Properties predicted by machine learning for known or invented materials:

TiCa2B2 (P4/mbm), (100) surface by ML-r²SCAN => vacuum work function 2.76 eV
CaAl2SeS6 (P1), at 300 K by ML-r²SCAN => phonon thermal conductivity of the isotopically pure crystal 1.69 W/mK
La3Se4 on diamond(001) by ML-r²SCAN with HSE06 band edges (remark: this method failed a lab check) => barrier height ΦBn 4.02 eV
gallium borate (C2/c, No. 15), neutral point defect V_{O}, O-rich growth conditions by ML-r²SCAN => formation enthalpy 5.37 eV
Rh2P/BP(110) Schottky junction by ML-r²SCAN with HSE06 band edges (remark: this method failed a lab check) => barrier height ΦBn 1.28 eV
BaKP (P4/nmm, No. 129), (001) surface plane by ML-r²SCAN+rVV10 => E_surf 0.29 J m⁻²
strontium sulfate (P2/c, No. 13) by ML-r²SCAN => static dielectric constant κ 7.4
CaCs6O8SeV2 (P-3m1, No. 164), point defect F_{O} by an ML model of the study of a defect (r²SCAN, against HSE06's band edges, with one trapped carrier's self-interaction removed) (remark: further charges may be stable) => mid-gap defect formation energy in the most favourable chemical-potential limit 0.74 eV
N2NaV (C2/c, No. 15) by ML-r²SCAN+rVV10 => formation enthalpy -0.90 eV per atom
C10H17N5O5 (P21) by ML-r²SCAN+rVV10 => effective mass of electrons 9.9 m_e
As2Mg2O8Sr (Fddd, No. 70) by ML-r²SCAN+U (remark: without LO-TO splitting) => ω_max(Γ) 898 cm-1
In2NSr4 (I41/amd, No. 141), (112) surface plane by ML-RPBE => E_ads(H) from RPBE -0.72 eV